{"compound": "Mo3Sb on amorphous HfO2", "method": "ML-r²SCAN", "remark": "a learned potential made the glass; this method failed a lab check", "effective gate work function φm,eff [eV]": 4.1}